| Crystal | Symmetry | Case | Theory | Remark | (0/-) charge transition level above the VBM [eV] |
|---|---|---|---|---|---|
| rhombohedral CaO6Y2Zr | R3 | substitutional F on the O site (F_O) | ML-HSE06 hybrid DFT | further charges may be stable | 5.8 |
| tetragonal CLi2N2 | I4/mmm | substitutional vanadium on the Li site | ML-HSE06 hybrid DFT | further charges may be stable | 4.2 |
| monoclinic Se5Te | C2 | substitutional As on the Se site (As_Se) | ML-r2SCAN+rVV10 with HSE06 band edges | further charges may be stable | 0.4 |
| hexagonal KS4Sc2Tl | P-6m2 | substitutional Li on the S site (Li_S) | ML-HSE06 hybrid DFT | further charges may be stable | 1.7 |
| rhombohedral MoO2 | R3m | Mo antisite on the O site (Mo_O) | ML-r2SCAN+rVV10 with HSE06 band edges | further charges may be stable | 1.1 |
| tetragonal ordered ZnSn0.5Ge0.5Sb2 | I-4 | substitutional Cr on the Sn site (Cr_Sn) | ML-r2SCAN with HSE06 band edges | further charges may be stable | 0.2 |
| monoclinic B3Ca4LaO10 | Cm | substitutional Li on the Ca site (Li_Ca) | ML-HSE06 hybrid DFT | further charges may be stable | 0.7 |
| Ag2Ga2TeSe3 | C2 | As on Te's site | ML-r2SCAN+rVV10 with HSE06 band edges | further charges may be stable | 0.4 |
| trigonal O6SbSrTa | P-31c | O interstitial (O_i) | ML-r2SCAN with HSE06 band edges | further charges may be stable | 3.2 |
| tetragonal Cs3H5Zn | I4/mcm | substitutional Mn on the Zn site (Mn_Zn) | ML-r2SCAN with HSE06 band edges | further charges may be stable | 3.6 |
| tetragonal AlGeIn3LiSb3 | I4mm | Sb vacancy (V_Sb) | ML-r2SCAN with HSE06 band edges | further charges may be stable | 0.3 |
| triclinic Ag2O7W2 | P-1 | substitutional Ta on the W site (Ta_W) | ML-HSE06 hybrid DFT | further charges may be stable | 0.5 |
| tetragonal AlHg2KSe4 | I-4 | Hg vacancy (V_Hg) | ML-r2SCAN with HSE06 band edges | further charges may be stable | 0.5 |
| trigonal As2CuInSe6 | P31c | substitutional Ga on the As site (Ga_As) | ML-r2SCAN with HSE06 band edges | further charges may be stable | 0.9 |
| tetragonal BeSe4Zn3 | I-42m | substitutional Li on the Be site (Li_Be) | ML-r2SCAN with HSE06 band edges | further charges may be stable | 0.2 |
| ZnTe | P63mc | Zn vacancy | ML-HSE06 hybrid DFT | further charges may be stable | 0.2 |
| zincospiroffite (O8Te3Zn2) | - | substitutional Sc on the Te site (Sc_Te) | ML-r2SCAN with HSE06 band edges | further charges may be stable | 1.3 |
| Na3PdH5 | P4/mbm | Li on H's site | ML-r2SCAN with HSE06 band edges | further charges may be stable | 2.9 |
| monoclinic Ag2GeMgSSe3 | Cm | Se vacancy (V_Se) | ML-HSE06 hybrid DFT | further charges may be stable | 1.2 |
| SrAu2O2 | I41/amd | Sr vacancy | ML-r2SCAN with HSE06 band edges | further charges may be stable | 0.1 |
| cubic ordered ZnSe0.875S0.125 | F-43m | substitutional Mn on the Zn site (Mn_Zn) | ML-r2SCAN with HSE06 band edges | further charges may be stable | 2.7 |
| tetragonal N2SrTi | P4/nmm | substitutional Nb on the Ti site (Nb_Ti) | ML-HSE06 hybrid DFT | further charges may be stable | 2.4 |
| monoclinic AlGeS3Tl | P21/m | substitutional C on the S site (C_S) | ML-r2SCAN with HSE06 band edges | further charges may be stable | 0.0 |
| monoclinic P8Sr5 | C2/m | substitutional S on the P site (S_P) | ML-HSE06 hybrid DFT | further charges may be stable | 1.5 |
| monoclinic O5Ta2 | Cm | substitutional Zn on the Ta site (Zn_Ta) | ML-r2SCAN with HSE06 band edges | further charges may be stable | 1.1 |
| trigonal MoSSe | P-3m1 | S vacancy (V_S) | ML-HSE06 hybrid DFT | further charges may be stable | 0.9 |
| rhombohedral GaSe | R3m | substitutional F on the Se site (F_Se) | ML-HSE06 hybrid DFT | further charges may be stable | 0.9 |
| monoclinic Ca5MgTe6 | C2/m | substitutional F on the Te site (F_Te) | ML-r2SCAN+rVV10 with HSE06 band edges | further charges may be stable | 2.2 |
| Ag3Cu3P2S8 | P1 | N on S's site | ML-r2SCAN with HSE06 band edges | further charges may be stable | 0.3 |
| orthorhombic O4SSr | Pnma | substitutional Mn on the Sr site (Mn_Sr) | ML-r2SCAN with HSE06 band edges | further charges may be stable | 5.5 |
| WMoS4 | Cmm2 | Ni on W's site | ML-r2SCAN+rVV10 with HSE06 band edges | further charges may be stable | 0.6 |
| rhombohedral AlCdSbTe | R3m | substitutional F on the Te site (F_Te) | ML-HSE06 hybrid DFT | further charges may be stable | 0.9 |